Estimates, from a fitted model

Columns: ML-estimated thermal conductivity [W/(cm K)]; ML-estimated compression modulus [GPa]
CsPSe3: 0.0078 10.9
Si0.4Mo1.6: 0.296 257
Tb9Nb3Mo3WS29: 0.0168 81
Br6H2NaTb: 0.0059 14.2
hafnium diarsenide (No. 129): 0.055 129
MnSi3: 0.083 143
LaS3Zn (No. 62): 0.0135 70
F7GeK3: 0.0121 31.1
W0.4Mo0.6C: 0.95 380
P12Sb4Sm: 0.0215 47.0
Sc0.96Yb0.04BO3: 0.179 169
Ba2.8Gd1.2Bi3: 0.0091 34.2
Cs9Se2: 0.0414 3.60
Rb0.99Cs0.01CeS2: 0.0164 41.4
Ba2NiS5Te2: 0.0082 34.9
CdSb2Sn: 0.0341 47.9
Ni2P2Rb: 0.183 46.4
Cr5In2: 0.068 114
Pd3Sb4Zr3: 0.0297 116
CeCl4O12: 0.0191 20.4
BeI1.85Br0.15: 0.0189 14.5
LiCuSe: 0.0200 57
Mn0.9Cd0.1Te (No. 216): 0.0190 39.0
Co2MnSn0.6Sb0.4: 0.330 166